Output of a DFT surrogate for known or invented materials (not calculations).

| compound | space group | case | theory | VBM depth below vacuum [eV] |
|---|---|---|---|---|
| Ti2ON2 | C2/c | (11-1) surface | ML-DFT (r2SCAN) | 6.04 |